Properties predicted by machine learning for materials that may not exist (not simulated directly):

[ML-r2SCAN+U and HSE06] F4MnZn (space group P-1, #2): electronic permittivity = 2.32